Rough figures, taken from calculations and perturbed at random

Q: What does approximate HSE06 give for a pair made of a Ge-on-Si substitution and a vanadium-on-Si substitution in 4H-silicon carbide (No. 186)?
A: The (+1/0) level relative to the valence band maximum is 1.52 eV.

Task: estimate the approximate r2SCAN result for Hf migration by the interstitial mechanism in Al2O3 (C2/m) (θ-phase, charge +2) (remark: r2SCAN's barrier changed by +0.30 eV from the smaller supercell to the larger, so it may not be converged in the cell's size).
Answer: migration energy along [0 1 0] 2.51 eV

Task: estimate the approximate HSE06 result for a pair made of a Ba-on-Hf substitution and a Ti-on-Hf substitution (BaHf–TiHf) in baddeleyite-type hafnia.
Answer: binding energy of the complex for Ba_{Hf}^{-2} + Ti_{Hf}^{-1} → (Ba_{Hf}–Ti_{Hf})^{-3} (positive if bound) -0.31 eV

Q: What does approximate HSE06 give for Fe on Ga's site next to interstitial H in β-Ga2O3 (C2/m)?
A: The binding energy of the complex for Fe_{Ga}^{0} + H_{i}^{+1} → (Fe_{Ga}–H_{i})^{+1} (positive if bound) is 0.18 eV.

Q: What does approximate r2SCAN give for Cl migration by the interstitial mechanism in ZrSiO4 (I41/amd) (zircon-type, charge -1) (remark: In r2SCAN a form with the displaced host atom further from the guest, or the host further rearranged, lies up to 0.5 eV below the lowest compact form)?
A: The migration energy along [0 0 1] is 0.07 eV.

Task: estimate the approximate HSE06 result for a pair made of substitutional Se and interstitial O (Se_{Si}–O_{i}) in c-silicon.
Answer: (+2/+1) level relative to the valence band maximum 1.27 eV

Task: estimate the approximate HSE06 result for a pair made of a Mg-on-Hf substitution and a W-on-Hf substitution (MgHf–WHf) in monoclinic ordered Hf0.5Zr0.5O2 (No. 7) (long-range-ordered alloy) (remark: the host may rearrange around Mg_Hf(0)).
Answer: binding energy of the complex for neutral pair from neutral constituents (positive if bound) 5.03 eV

Q: What does approximate HSE06 give for a pair made of an Al-on-Si substitution and a Ga-on-Si substitution (AlSi–GaSi) in alpha-quartz silicon dioxide?
A: The binding energy of the complex for Al_{Si}^{0} + Ga_{Si}^{0} → (Al_{Si}–Ga_{Si})^{0} (positive if bound) is 0.59 eV.

Q: What does approximate HSE06 give for a pair made of a F-on-N substitution and a F-on-N substitution (FN–FN) in wurtzite gallium(III) nitride (No. 186)?
A: The binding energy of the complex for F_{N}^{+2} + F_{N}^{+2} → (F_{N}–F_{N})^{+4} (positive if bound) is -2.11 eV.

Q: What does approximate HSE06 give for a pair made of a Cd-site vacancy and interstitial H (V_{Cd}–H_{i}) in cubic cadmium telluride?
A: The binding energy of the complex for neutral pair from neutral constituents (positive if bound) is 1.56 eV.

Task: estimate the approximate r2SCAN result for H_{i} diffusion in tetragonal zirconium dioxide (No. 137) (q = +1).
Answer: migration barrier for 3D diffusion 0.49 eV

Q: What does approximate HSE06 give for a pair made of a Zr-on-La substitution and interstitial O (Zr_{La}–O_{i}) in hexagonal lanthana?
A: The (+2/+1) level relative to the valence band maximum is 0.86 eV.

Task: estimate the approximate HSE06 result for a pair made of an In-site vacancy and an O-site vacancy (VIn–VO) in monoclinic IGZO (No. 10) (long-range-ordered alloy).
Answer: binding energy of the complex for V_{In}^{-2} + V_{O}^{+2} → (V_{In}–V_{O})^{0} (positive if bound) 2.57 eV

Task: estimate the approximate HSE06 result for a pair made of a Si-on-Al substitution and an Al-site vacancy (SiAl–VAl) in rhombohedral LAO (No. 167) (remark: the host may rearrange around Si_Al–v_Al(+2); the host may rearrange around v_Al(+1)).
Answer: binding energy of the complex for Si_{Al}^{+1} + V_{Al}^{+1} → (Si_{Al}–V_{Al})^{+2} (positive if bound) 0.51 eV

Q: What does approximate r2SCAN give for Ca_{i} diffusion in wurtzite aluminum nitride (No. 186) (q = +2)?
A: The 2D migration barrier in the (0 0 1) plane is 0.78 eV.

Q: What does approximate HSE06 give for a pair made of a Be-on-B substitution and a B-site vacancy (BeB–VB) in h-boron nitride (No. 194) (remark: Be_B–v_B(-3) may not be converged; Be_B–v_B(-4) may not be converged; Be_B–v_B can rearrange into a lower defect)?
A: The (-3/-4) level relative to the valence band maximum is 5.67 eV.

Q: What does approximate HSE06 give for a pair made of a B-on-Si substitution and a P-on-Si substitution (BSi–PSi) in beta-silicon nitride (No. 176)?
A: The binding energy of the complex for neutral pair from neutral constituents (positive if bound) is 4.51 eV.

Q: What does approximate r2SCAN give for Zr_{i} diffusion in anatase titania (No. 141) (q = +4)?
A: The migration barrier for 3D diffusion is 2.25 eV.

Task: estimate the approximate r2SCAN result for Cl_{i} diffusion in rutile stannic oxide (No. 136) (q = -1).
Answer: migration energy along [0 0 1] 0.14 eV

Task: estimate the approximate HSE06 result for a pair made of substitutional As and substitutional N (AsC–NC) in cubic diamond (carbon).
Answer: binding energy of the complex for neutral pair from neutral constituents (positive if bound) 2.61 eV

Q: What does approximate HSE06 give for a pair made of a Se-on-P substitution and an In-site vacancy (SeP–VIn) in zincblende indium(III) phosphide (remark: Se_P–v_In(+1) can rearrange into a lower defect; Se_P–v_In can rearrange into a lower defect; v_In(0) can rearrange into a lower defect; the host may rearrange around v_In(0); v_In can rearrange into a lower defect)?
A: The binding energy of the complex for Se_{P}^{+1} + V_{In}^{0} → (Se_{P}–V_{In})^{+1} (positive if bound) is 0.41 eV.

Q: What does approximate r2SCAN give for Pd_{i} diffusion in garnet Y3Al5O12 (No. 230) (q = +2)?
A: The migration barrier for 3D diffusion is 1.4 eV.